According to ML-r²SCAN, Sr3TeO6 in P21/c has a mean electron mass of 0.52 electron masses.
According to ML-r²SCAN, LiCdAsO4 in Pnma has a mean electron mass of 0.40 electron masses.
According to ML-r²SCAN, Na2MgRuH6 in Fm-3m has a mean electron mass of 0.58 electron masses.
At the ML-r²SCAN level, Cs₄AmF₁₀ in C2/m, No. 12 shows a mean electron mass of 31 electron masses.